Q: What does ML-DFT (r2SCAN) give for the (031) facet of AgAl7BiFe15Ga8Te32 [P1, #1]?
A: The surface energy is 0.34 J/m².

Q: What does ML-DFT (r2SCAN) give for the (101) surface of AsH [C2/m]?
A: The surface energy is 0.08 J/m².